Estimates from a network trained on simulations for materials that may not exist

Within ML-r2SCAN with HSE06 band edges, the Mg vacancy in monoclinic magnesium tungsten oxide (MgWO4) (P2/c) (growth conditions giving the lowest defect formation energy) (remark: further charges may be stable) is found to have a formation energy ΔEf with the Fermi level at the center of the bandgap of 2.10 eV.
Within ML-DFT-r2SCAN, PdSe3O9 (Cc) is found to have an electron band mass of 4.9 m₀.
Within ML-HSEsol, Mg2Be3Al2ZnTe8 (Cm) is found to have an optical dielectric constant of 6.68.
tetragonal calcium nickel iridium antimonide (Ca2Ni4IrSb3) (P-4m2) was studied in ML-DFT-r2SCAN, where its K0 equals 105 GPa.
Within ML-DFT-r2SCAN, monoclinic gallium rhodium oxide (GaRhO3) (C2/m) is found to have a r2SCAN-calculated ε_inf of 5.85.
Within ML-DFT-r2SCAN, rhombohedral Ca2Sc8Pt9 intermetallic (R-3m) is found to have a shear modulus of 40.7 GPa.
A neutral Fr vacancy in FrGaTe2 (I4/mcm) (Fr-rich) was studied in ML-r2SCAN+rVV10, where its formation enthalpy equals 3.24 eV.
Within ML-r2SCAN+rVV10, TiN(001) on MoSi2(110) (molybdenum disilicide structure) (remark: this method failed a lab check) is found to have a work of separation of 2.06 J/m2.
Within ML-r2SCAN+rVV10, rhombohedral Mo2Sb2O11 (R32) is found to have an electron band mass of 1.88 m₀.
Within ML-DFT-r2SCAN, Mg3Hg2Se5 (Imm2) is found to have an optical dielectric constant of 6.14.
Tl(0001)/Li2SiO3(100) was studied in ML-r2SCAN+rVV10 with HSE06 band edges, where its ΦBn equals 3.23 eV.
Within ML-r2SCAN+rVV10 with HSE06 band edges, Na2O(111) grown on SrMg2As2(0001) is found to have a ΔEv (Na2O relative to SrMg2As2) of -2.25 eV.
Within ML-r2SCAN with HSE06 band edges, FeGe/GaSb(110) (remark: this method failed a lab check) is found to have a ΦBn of 0.31 eV.
amorphous B46Al31W23 was studied in ML-DFT-r2SCAN (remark: a learned potential made the glass), where its formation energy equals 0.00 eV per atom.
Interstitial H in tetragonal hafnium titanate (HfTiO4) (I4_1/a) was studied in ML-DD-RSH-CAM (remark: further charges may be stable), where its (0/1+) donor level above the valence band equals 4.12 eV.
Within ML-r2SCAN+rVV10, the neutral Sb vacancy in cubic Ga4SbAs3 (P-43m) (Sb-rich limit) is found to have a formation enthalpy of 3.16 eV.
Within ML-r2SCAN+rVV10, CsRbGdGeBr3Cl4 (R3) is found to have a hole mass of 2.54 m₀.
Within ML-r2SCAN+U and HSE06, NiZrTeO6 (P-31c) is found to have an optical dielectric constant of 4.02.
OsB2/AlN(10-10) was studied in ML-r2SCAN with HSE06 band edges (remark: this method failed a lab check), where its ΦBn equals 2.21 eV.
Pt3Te4 on AlSb(001) was studied in ML-r2SCAN with HSE06 band edges (remark: this method failed a lab check), where its ΦBn equals 1.12 eV.
Pt on Ca's site in Ca2BiSbO6 (R-3) was studied in ML-r2SCAN with HSE06 band edges (remark: further charges may be stable), where its (1-/0) acceptor level above the valence band equals 2.47 eV.
Within ML-r2SCAN+rVV10, Sr2YTe3 (C2/m) is found to have a plasma energy of 3.19 eV.
amorphous SiO2/HfO2 with an oxide layer of 75% Ga and 25% Rb was studied in ML-DFT-r2SCAN (remark: a learned potential made the glass; this method failed a lab check; the HfO2 is largely crystalline), where its threshold voltage shift equals -0.564 V.
Within ML-DFT-r2SCAN, cubic Li6O(PO4)Br (F-43m) is found to have a hole mass of 12.6 m₀.